{"compound": "SiO4N4H10", "space_group": "P21", "method": "ML-DFT (r2SCAN)", "electronic permittivity": 2.32}
{"compound": "Pd₂Re₃Ta", "space_group": "R3̄m", "system": "(0001) slab", "method": "ML-DFT (r2SCAN)", "work function [eV]": 4.49}
{"compound": "La₂MgO₆Pt", "space_group": "R3̄", "system": "at 300 K", "method": "ML-DFT (r2SCAN)", "isotopically pure lattice thermal conductivity [W/(m K)]": 2.14}
{"compound": "InSb2S4Cl", "space_group": "C2/m", "system": "Ho on Sb's site, in the growth that favours it most", "method": "ML-r2SCAN+rVV10 with HSE06 band edges", "remark": "further charges may be stable", "formation energy with Fermi level in mid gap [eV]": 0.72}
{"compound": "F-43m GaP(100) on P42/ncm AuI(001)", "method": "ML-r2SCAN+rVV10", "remark": "this method failed a lab check", "work of separation [J/m²]": 0.32}
{"compound": "GeSeO₄·H₂O", "space_group": "C2/c", "system": "at 300 K", "method": "ML-r2SCAN+U", "isotopically pure lattice thermal conductivity [W/(m K)]": 3.02}
{"compound": "amorphous SiO2/HfO2 with an oxide layer of 75% Nd and 25% In", "method": "ML-DFT (r2SCAN)", "remark": "a learned potential made the glass; this method failed a lab check; the HfO2 is largely crystalline", "threshold shift [V]": -0.490}
{"compound": "R-3 CaSnO3(0001) on P3221 SiO2(01-11)", "method": "ML-r2SCAN+rVV10 with HSE06 band edges", "valence offset (film less substrate) [eV]": 2.32}
{"compound": "Ni₂PbS₆Zr", "space_group": "Fm3̄m", "method": "ML-DFT (r2SCAN)", "energy of formation [eV per atom]": -0.70}
{"compound": "FeNi₃Zn", "space_group": "C2/m", "system": "(201̄) slab", "method": "ML-RPBE", "adsorption energy of CO by RPBE [eV]": -1.52}
{"compound": "HfO₅Y₂", "space_group": "Pnma", "system": "temperature: 300", "method": "ML-DFT (r2SCAN)", "mean lattice thermal conductivity with one isotope of each element at 300 K by the Boltzmann equation in r2SCAN [W/(m K)]": 6.7}
{"compound": "Rb2BaMgSb2", "space_group": "P-4m2", "method": "ML-hybrid DFT (HSE06)", "estimated band gap [eV]": 1.37}
{"compound": "Y4TaB2Ir4RhO20", "space_group": "R-3", "system": "temperature: 300", "method": "ML-DFT (r2SCAN)", "mean lattice thermal conductivity with one isotope of each element at 300 K by the Boltzmann equation in r2SCAN [W/(m K)]": 5.6}
{"compound": "CsO₄PrTi", "space_group": "P4/nmm", "system": "(101) slab", "method": "ML-DFT (r2SCAN)", "surface energy [J/m²]": 0.72}
{"compound": "B₇HfPtTi₃", "space_group": "P3̄m1", "system": "(0001) slab", "method": "ML-RPBE", "adsorption energy of OH by RPBE [eV]": 0.80}
{"compound": "B₂CrHLiO₆", "space_group": "P1̄", "method": "ML-r2SCAN+U", "mean electron mass [electron masses]": 5.3}
{"compound": "BaO₃Sn₂", "space_group": "Imma", "system": "Va_O migration, ion charge: -2, path: the easiest", "method": "ML-r2SCAN on a learned potential's paths", "migration barrier [eV]": 0.62}
{"compound": "amorphous Zr43Si30Y27 oxynitride with 49% N", "method": "ML-r2SCAN+rVV10", "remark": "a learned potential made the glass", "density [g/cm³]": 4.79}
{"compound": "film of NiSi₂ on O-terminated diamond(111)", "method": "ML-DFT (r2SCAN)", "interface energy [J/m²]": -5.14}
{"compound": "Bi₂Sc₂SnSrTe₈", "space_group": "P3̄m1", "system": "(011̄2) slab, from the bulk band edges", "method": "ML-r2SCAN+rVV10", "ionization potential [eV]": 4.65}
{"compound": "molybdenum monoarsenide (MoAs)", "space_group": "Pnma", "method": "ML-DFT (r2SCAN)", "energy of formation [eV per atom]": -0.24}
{"compound": "AgCoNi₂Sc₄", "space_group": "R3̄m", "method": "ML-DFT (r2SCAN)", "bulk modulus [GPa]": 101}
{"compound": "amorphous Sn₀.₈₃Si₀.₁₄Zn₀.₀₃O₁.₉₇", "method": "ML-DFT (r2SCAN)", "remark": "a learned potential made the glass", "static dielectric constant": 13.2}
{"compound": "ZrC(100)/GeS monolayer junction", "method": "ML-r2SCAN+rVV10", "unrelaxed work of separation [J/m²]": 1.03}